Calculated results with some random noise added

Task: estimate the approximate HSE06 result for P(Si) in hafnon (hafnium silicate) (remark: some electrons of P_Si(-3) may be the host's own).
Answer: trap level E_t − E_v (-/3-) 6.01 eV

Q: What does approximate HSE06 give for interstitial Mn in diamond cubic Si (space group Fd-3m)?
A: The trap level E_t − E_v (+/0) is 1.38 eV.

Task: estimate the approximate HSE06 result for the Ge(Ga)–Mn(Ga) pair in alpha-gallium nitride.
Answer: trap level E_t − E_v (+/0) 1.43 eV

Q: What does approximate HSE06 give for the Al(C)–Sn(C) pair in C (carbon) (space group Fd-3m)?
A: The acceptor ionization energy (0/-) is 3.34 eV.

Task: estimate the approximate HSE06 result for the V(Zn)–V(Zn) pair in zinc-blende ZnSe (remark: v_Zn–v_Zn can rearrange into a lower defect).
Answer: trap level E_t − E_v (2-/3-) 0.83 eV

Task: estimate the approximate HSE06 result for a vacancy of B next to a vacancy of N in h-BN (space group P63/mmc) (remark: the host may rearrange around v_B–v_N(-2)).
Answer: trap level E_t − E_v (-/2-) 4.04 eV

Q: What does approximate HSE06 give for the P(In)–V(In) pair in ZB indium phosphide (remark: P_In–v_In(+1) can rearrange into a lower defect; P_In–v_In can rearrange into a lower defect)?
A: The trap level E_t − E_v (+/0) is 0.47 eV.

Task: estimate the approximate HSE06 result for La on Hf's site next to Sc on Hf's site in monoclinic HfO2 (space group P21/c) (remark: the host may rearrange around La_Hf–Sc_Hf(0)).
Answer: trap level E_t − E_v (0/2-) 1.57 eV

Task: estimate the approximate HSE06 result for the Cl(S)–N(S) pair in molybdenite (molybdenum disulfide) (space group P63/mmc).
Answer: acceptor ionization energy (0/-) 1.64 eV

Task: estimate the approximate HSE06 result for the Nb(Zr)–O(i) pair in m-zirconia.
Answer: trap level E_t − E_v (-/2-) 4.14 eV

Q: What does approximate HSE06 give for B on Si's site next to N on O's site in Si2N2O (space group Cmc21)?
A: The acceptor ionization energy (0/-) is 2.17 eV.

Task: estimate the approximate HSE06 result for the B(Be)–B(Be) pair in wurtzite beryllium oxide.
Answer: trap level E_t − E_v (2+/0) 6.06 eV

Q: What does approximate HSE06 give for the C(O)–Na(i) pair in α-quartz silica (space group P3221)?
A: The acceptor ionization energy (0/-) is 4.34 eV.

Task: estimate the approximate HSE06 result for the Ca(Ga)–Li(Ga) pair in monoclinic gallium oxide.
Answer: acceptor ionization energy (0/-) 1.8 eV

Q: What does approximate HSE06 give for C on O's site next to W on In's site in bixbyite In2O3 (space group Ia-3) (remark: a level of C_O–W_In may be missing)?
A: The trap level E_t − E_v (3+/+) is 2.08 eV.

Task: estimate the approximate HSE06 result for the La(Zr)–N(O) pair in ordered Hf0.5Zr0.5O2 (space group Pc) (ordered alloy structure).
Answer: trap level E_t − E_v (2+/+) 1.5 eV